* glassy Ga83Sb17: ML-r2SCAN+D3 (remark: a learned potential made the glass) per-atom formation energy -0.38 eV per atom
* Te40Ge29Se22Si9 glass: ML-r2SCAN+D3 (remark: a learned potential made the glass) per-atom formation energy -0.05 eV per atom
* S61Sb15Se13Ge11 glass: ML-r2SCAN+D3 (remark: a learned potential made the glass) per-atom formation energy -0.12 eV per atom
* Se58Ge27Si15 glass: ML-r2SCAN+D3 (remark: a learned potential made the glass) per-atom formation energy -0.25 eV per atom
* Ga20Se80 glass: ML-r2SCAN+D3 (remark: a learned potential made the glass) per-atom formation energy -0.21 eV per atom
* Se50Te43Si7 glass: ML-r2SCAN+D3 (remark: a learned potential made the glass) per-atom formation energy -0.02 eV per atom
* SiO2-Sc2O3-Al2O3-ZrO2 glass (molar ratio 71.3:9.4:7.6:11.7): ML-DFT (r2SCAN) (remark: a learned potential made the glass) per-atom formation energy -3.10 eV per atom
* Si0.83Sr0.17O1.16N0.45 glass: ML-DFT (r2SCAN) (remark: a learned potential made the glass) per-atom formation energy -2.40 eV per atom
* S44Se37Ge13Ga6 glass: ML-r2SCAN+D3 (remark: a learned potential made the glass) per-atom formation energy -0.12 eV per atom
* MgO-SiO2-TiO2 glass (molar ratio 53:44:3): ML-DFT (r2SCAN) (remark: a learned potential made the glass) per-atom formation energy -2.93 eV per atom
* Si0.89Sc0.11O1.03N0.61 glass: ML-DFT (r2SCAN) (remark: a learned potential made the glass) per-atom formation energy -2.20 eV per atom
* Sb48Se30Te15Ge7 glass: ML-r2SCAN+D3 (remark: a learned potential made the glass) per-atom formation energy -0.06 eV per atom
* Ge46As28Te26 glass: ML-r2SCAN+D3 (remark: a learned potential made the glass) per-atom formation energy 0.07 eV per atom
* La2O3-doped SiO2 glass (13 mol% La2O3): ML-DFT (r2SCAN) (remark: a learned potential made the glass) per-atom formation energy -3.10 eV per atom
* amorphous Si74Ta26 oxynitride with 12% N: ML-DFT (r2SCAN) (remark: a learned potential made the glass) per-atom formation energy -2.64 eV per atom
* SiO2-Ta2O5 glass (molar ratio 72.6:27.4): ML-DFT (r2SCAN) (remark: a learned potential made the glass) per-atom formation energy -2.92 eV per atom
* SrO-Al2O3-SiO2-TiO2 glass (molar ratio 42.2:20.5:31.3:6): ML-DFT (r2SCAN) (remark: a learned potential made the glass) per-atom formation energy -3.18 eV per atom
* Se79S14Sb7 glass: ML-r2SCAN+D3 (remark: a learned potential made the glass) per-atom formation energy 0.06 eV per atom
* amorphous Sb67Y33 oxynitride with 8% N: ML-DFT (r2SCAN) (remark: a learned potential made the glass) per-atom formation energy -2.19 eV per atom
* amorphous Mg46Si37Ti17 oxide: ML-DFT (r2SCAN) (remark: a learned potential made the glass) per-atom formation energy -2.97 eV per atom
* As32Te28Se20Ge13Sb7 glass: ML-r2SCAN+D3 (remark: a learned potential made the glass) per-atom formation energy 0.03 eV per atom
* Se58Te25Ge11As6 glass: ML-r2SCAN+D3 (remark: a learned potential made the glass) per-atom formation energy -0.01 eV per atom
* amorphous La43Al30Si27 oxynitride with 21% N: ML-DFT (r2SCAN) (remark: a learned potential made the glass) per-atom formation energy -2.92 eV per atom
* La0.62Ga0.35Sr0.03O0.77N0.47 glass: ML-DFT (r2SCAN) (remark: a learned potential made the glass) per-atom formation energy -2.23 eV per atom
* Se70S20As6Ga4 glass: ML-r2SCAN+D3 (remark: a learned potential made the glass) per-atom formation energy 0.02 eV per atom
* As40S26Ga19Se15 glass: ML-r2SCAN+D3 (remark: a learned potential made the glass) per-atom formation energy -0.25 eV per atom
* SiO2-SrO glass (molar ratio 61:39): ML-DFT (r2SCAN) (remark: a learned potential made the glass) per-atom formation energy -3.10 eV per atom
* Si0.79Y0.21O1.18N0.48 glass: ML-DFT (r2SCAN) (remark: a learned potential made the glass) per-atom formation energy -2.48 eV per atom
* amorphous Si50La36Sc14 oxide: ML-DFT (r2SCAN) (remark: a learned potential made the glass) per-atom formation energy -3.36 eV per atom
* amorphous Ir73La16Y11 oxynitride with 40% N: ML-DFT (r2SCAN) (remark: a learned potential made the glass) per-atom formation energy -1.61 eV per atom
* Ta0.41Si0.35La0.24O1.59N0.33 glass: ML-DFT (r2SCAN) (remark: a learned potential made the glass) per-atom formation energy -2.80 eV per atom
* GeO2-Al2O3 glass (molar ratio 77.3:22.7): ML-DFT (r2SCAN) (remark: a learned potential made the glass) per-atom formation energy -2.44 eV per atom